Estimates from a network trained on simulations for materials that may not exist (not first-principles results).

ML-DFT (r2SCAN) gives Cu₂Sn₃ (space group R3̄c) an ε2^inter(1.5 eV) of 38.1. ML-DFT (r2SCAN) predicts that CuRh₃La₂ (space group R3̄m) has an ε2^inter(1.5 eV) of 34.1. ML-DFT (r2SCAN) predicts that SnHg₃Mg₄ (space group P4/mmm) has an ε2^inter(1.5 eV) of 14.0. ML-DFT (r2SCAN) gives RhPdZr₂ (space group Amm2) an ε2^inter(1.5 eV) of 24.4. ML-DFT (r2SCAN) gives Ni₅Mg₂P (space group Pbam) an ε2^inter(1.5 eV) of 26.5. ML-DFT (r2SCAN) gives Hf₂GeO₂ (space group I4/mmm) an ε2^inter(1.5 eV) of 6.8. ML-DFT (r2SCAN) gives YPd3Ga4 (space group P4/mmm) an ε2^inter(1.5 eV) of 15.5. ML-DFT (r2SCAN) gives Ca3Ir (space group R3m) an ε2^inter(1.5 eV) of 15.9. ML-DFT (r2SCAN) gives In₂Pt₃Ti₂ (space group R3̄m) an ε2^inter(1.5 eV) of 24.7. ML-DFT (r2SCAN) predicts that Ni5Zn3 (space group P2/m) has an ε2^inter(1.5 eV) of 25.5. ML-DFT (r2SCAN) predicts that Pt₂CoO₄ (space group Imma) has an ε2^inter(1.5 eV) of 8.3. ML-DFT (r2SCAN) gives Sr₂TeGa₃Al₄ (space group I4/mmm) an ε2^inter(1.5 eV) of 20.1. ML-DFT (r2SCAN) predicts that Hf₄PB (space group C2/m) has an ε2^inter(1.5 eV) of 21.7. ML-DFT (r2SCAN) predicts that P₃Rh₇Bi₂ (space group R3̄m) has an ε2^inter(1.5 eV) of 29.0. ML-DFT (r2SCAN) predicts that Mo₈Ni₁₆Ti₃C₆O₆ (space group P2₁/m) has an ε2^inter(1.5 eV) of 28.3. ML-DFT (r2SCAN) predicts that Nb₃C₂Sn (space group Cm) has an ε2^inter(1.5 eV) of 27.5. ML-DFT (r2SCAN) gives Pd₃LaSi (space group P4mm) an ε2^inter(1.5 eV) of 21.3. ML-r2SCAN+rVV10 gives La₄As₂BrS (space group P2/m) an ε2^inter(1.5 eV) of 0.90. ML-DFT (r2SCAN) predicts that Al₃Th₂Si₄ (space group Cmce) has an ε2^inter(1.5 eV) of 41.1. ML-DFT (r2SCAN) predicts that RbC₈ (space group P6₂22) has an ε2^inter(1.5 eV) of 0.87. ML-DFT (r2SCAN) gives Au₈CuNi₃La (space group C2/m) an ε2^inter(1.5 eV) of 26.4. ML-DFT (r2SCAN) predicts that HfSiN (space group Pnma) has an ε2^inter(1.5 eV) of 13.0. ML-DFT (r2SCAN) predicts that ZnIr₃Ba₂Si₄ (space group P4̄m2) has an ε2^inter(1.5 eV) of 20.2. ML-DFT (r2SCAN) predicts that NiZn₂Ti (space group P4/mmm) has an ε2^inter(1.5 eV) of 19.3. ML-DFT (r2SCAN) predicts that IrFeY₂ (space group Fm3̄m) has an ε2^inter(1.5 eV) of 21.7. ML-DFT (r2SCAN) gives Pt₉TiMg₂ (space group P4/mmm) an ε2^inter(1.5 eV) of 34.9. ML-DFT (r2SCAN) gives Na₄Si₆NiRh (space group Fmm2) an ε2^inter(1.5 eV) of 14.3. ML-r2SCAN+rVV10 gives BiIn₂La (space group P4/mmm) an ε2^inter(1.5 eV) of 27.1. ML-DFT (r2SCAN) gives ZnOs₃Hf₄ (space group Im3̄m) an ε2^inter(1.5 eV) of 27.6. ML-DFT (r2SCAN) gives Co₂CdC₂ (space group I4/mmm) an ε2^inter(1.5 eV) of 20.8. ML-r2SCAN+rVV10 predicts that SnPd₄Si (space group Pnma) has an ε2^inter(1.5 eV) of 25.1. ML-DFT (r2SCAN) predicts that Mn₄WNb₅ (space group P4/mmm) has an ε2^inter(1.5 eV) of 40.1.